Machine-learning estimates for known or invented materials

Y<sub>3</sub>AlN<sub>4</sub> (space group I4/mmm, no. 139) / ML-r²SCAN, without spin-orbit coupling, over all directions / mean electron effective mass: 0.34 electron masses
Rb<sub>2</sub>CaCdF<sub>6</sub> (space group I4/m, no. 87) / ML-r²SCAN / mean electron effective mass: 0.56 electron masses
ScGa<sub>3</sub>O<sub>6</sub> (space group P-1, no. 2) / ML-HSE06 with spin-orbit coupling where it matters, over all directions / mean electron effective mass: 0.35 electron masses
Ba<sub>2</sub>MgFe<sub>2</sub>B<sub>2</sub>V<sub>4</sub>O<sub>18</sub> (space group P1, no. 1) / ML-r²SCAN+U / mean electron effective mass: 13.2 electron masses
SrCu<sub>7</sub>W<sub>8</sub>O<sub>32</sub> (space group C2, no. 5) / ML-r²SCAN+U / mean electron effective mass: 10.2 electron masses
KNaAgP (space group P2/c) / ML-r²SCAN+rVV10 / mean electron effective mass: 0.32 electron masses
C<sub>22</sub>H<sub>26</sub>CdN<sub>4</sub>O<sub>6</sub> (space group C2, no. 5) / ML-r²SCAN+rVV10 / mean electron effective mass: 8.6 electron masses
Rb2HfO2(O2) (space group C2/c) / ML-r²SCAN / mean electron effective mass: 1.24 electron masses
Rb4Hf2Ag5I14Cl3 (space group P-4) / ML-r²SCAN+rVV10 / mean electron effective mass: 2.29 electron masses
CaYCuS<sub>3</sub> (space group P2<sub>1</sub>/m, no. 11) / ML-r²SCAN+rVV10 / mean electron effective mass: 0.54 electron masses
Ti<sub>7</sub>H<sub>14</sub>ClN<sub>10</sub>O<sub>6</sub>Ho (space group Cm, no. 8) / ML-r²SCAN+rVV10 / mean electron effective mass: 4.0 electron masses
Sr<sub>2</sub>GaTaO<sub>6</sub> (space group I4/m, no. 87) / ML-r²SCAN+U / mean electron effective mass: 1.68 electron masses
Y<sub>2</sub>SnSe<sub>4</sub> (space group Pmm2, no. 25) / ML-r²SCAN+rVV10 / mean electron effective mass: 0.42 electron masses
Fr4Ag2SbP (space group Amm2) / ML-r²SCAN / mean electron effective mass: 0.33 electron masses
NbBiSeSI<sub>3</sub>F (space group C2, no. 5) / ML-r²SCAN+rVV10 / mean electron effective mass: 1.33 electron masses
BaYAlS4 (space group P21/m) / ML-r²SCAN+rVV10 / mean electron effective mass: 0.66 electron masses
ThTaSeS<sub>5</sub>Br<sub>2</sub>Cl (space group Ima2, no. 46) / ML-r²SCAN+rVV10 / mean electron effective mass: 3.6 electron masses
NbSbO<sub>4</sub> (space group C2/c, no. 15) / ML-r²SCAN / mean electron effective mass: 1.62 electron masses
HfAgI2Br2 (space group P-1) / ML-r²SCAN+rVV10 / mean electron effective mass: 1.91 electron masses
KY<sub>2</sub>Hf<sub>7</sub>Ta<sub>2</sub>N<sub>15</sub> (space group Pnn2, no. 34) / ML-r²SCAN, over all directions / mean electron effective mass: 0.66 electron masses
Ag<sub>2</sub>ZrF<sub>6</sub> (space group C2/m, no. 12) / ML-r²SCAN / mean electron effective mass: 0.62 electron masses
K<sub>3</sub>Rb<sub>3</sub>Ga<sub>2</sub>Te<sub>3</sub>S<sub>3</sub> (space group P2<sub>1</sub>/c, no. 14) / ML-r²SCAN / mean electron effective mass: 0.43 electron masses
C<sub>12</sub>H<sub>12</sub>N<sub>2</sub>O<sub>2</sub>S (space group P-1, no. 2) / ML-r²SCAN+rVV10 / mean electron effective mass: 6.1 electron masses
C<sub>5</sub>H<sub>11</sub>F<sub>4</sub>N<sub>2</sub>P (space group P-1, no. 2) / ML-r²SCAN+rVV10 / mean electron effective mass: 4.1 electron masses